Rough figures, taken from calculations and perturbed at random

At the approximate HSE06 level, Al at a site normally held by Hf next to an extra H atom between lattice sites in monoclinic HfO2 shows a binding energy (attraction positive) for Al_Hf(0) + H_i(+1) → Al_Hf–H_i(+1) of 0.23 eV.